Compound, Theory, Remark, Formation energy [eV/atom]
amorphous Ta79Hf9Zr7Pb5 oxide, ML-r²SCAN+rVV10, a learned potential made the glass, -3.1